crystal & symmetry & system & theory & remark & result \\
\hline
amorphous Si60Sc33Ti7 oxynitride with 37% N & - & - & ML-r2SCAN & a learned potential made the glass & estimated E_gap (incl. tail states) 2.4 eV \\
In0.8125Al0.1875As0.0625P0.9375/AlAs on InAs(001) & - & - & ML-HSE06 + spin-orbit coupling & this method failed a lab check & valence band lineup (In0.8125Al0.1875As0.0625P0.9375 measured from AlAs) -0.1 eV \\
β-In0.5Ga1.5O3/β-AlIn0.25Ga0.75O3 interface, strained to β-Ga2O3 (010) & - & - & an ML model of a dielectric-dependent hybrid + spin-orbit coupling & this method failed a lab check & conduction band lineup (β-AlIn0.25Ga0.75O3 measured from β-In0.5Ga1.5O3) 1.1 eV \\
corundum-type indium sulphide (0001) & - & from the bulk band edges & ML-HSE06 & - & ionization energy 7.3 eV \\
VNi3 & Pm-3m & Ni and V on each other's sites, charge: 0 & ML-r2SCAN & - & formation energy of a close antisite pair 0.4 eV \\
Re2Mn3O10 & R-3m, rhombohedral & temperature: 300 & ML-r2SCAN & - & r2SCAN-BTE orientationally averaged lattice thermal conductivity at 300 K in the isotopically pure limit 1.4 W/m-K \\
GeSe2 & P21/c & (100) surface, from the bulk band edges & ML-r2SCAN+rVV10 & - & ionization energy 6.0 eV \\
glassy MgTeS (atomic ratio Mg:Te:S = 36:32:32) & - & - & ML-r2SCAN+rVV10 & a learned potential made the glass & tensile modulus 36 GPa \\
Co2TiN4 (114) & Immm, orthorhombic & - & ML-RPBE & - & DFT-RPBE adsorption energy E_ads of H -0.5 eV \\
VCa2O3 & C2/m, monoclinic & - & ML-r2SCAN+U & - & estimated VBM–CBM gap 2.6 eV \\
RhPdO4 & P21/c, monoclinic & - & ML-r2SCAN & - & bulk modulus B 231 GPa \\
Li2Na4C3N6 & P1, triclinic & - & ML-HSE06 & - & estimated VBM–CBM gap 4.6 eV \\
Cu2Ca6Sr3SiS12 & C2/m, monoclinic & - & ML-HSE06 & - & estimated VBM–CBM gap 2.6 eV \\
Na10SiSnW3S17 & P1, triclinic & - & ML-r2SCAN & without LO-TO splitting & maximum zone-center phonon frequency (no LO-TO splitting) 540 1/cm \\
barium bismuth tantalate & Cmc21, orthorhombic & Ba vacancy migration, ion charge: 2, path: the easiest & ML-r2SCAN on a learned potential's paths & - & activation barrier for hopping 4.2 eV \\
solid solution of scandium in aluminum at a temperature of 850 K & - & - & ML-r2SCAN & - & grain boundary segregation free energy -0.4 eV \\
Zn3Ru8Te19 & Cmc21 & at 300 K & ML-r2SCAN+rVV10 & - & isotopically pure κph 7 W/m-K \\
ordered Ag2CdSiSe0.25S3.75 (001) & Cm, monoclinic & from the bulk band edges & ML-HSE06 & - & ionization energy 5.9 eV \\
TiN(100)/1L-h-BN junction & - & - & ML-r2SCAN+rVV10 with HSE06 band edges & this method failed a lab check & barrier height ΦBn 1.3 eV \\
As2SiO5 & I41/amd, tetragonal & V(O)^×, under oxygen-rich conditions & ML-r2SCAN & - & formation enthalpy 3.6 eV \\
a-Sr0.7B0.3O1.15/GaN & - & - & ML-r2SCAN with hybrid band edges & a learned potential made the glass; this method failed a lab check & electron injection barrier 1.8 eV \\
MgCu6La4S10 (011) & P-1, triclinic & - & ML-r2SCAN+rVV10 & - & γ_surf 0.7 J/m2 \\
TlRbSe4 & P212121, orthorhombic & As(Se) & ML-r2SCAN+rVV10 with HSE06 band edges & further charges may be stable & trap level Et − Ev (-/0) 0.9 eV \\
Nb4SrBa5P2O21 (011) & P21, monoclinic & - & ML-r2SCAN & - & γ_surf 0.8 J/m2 \\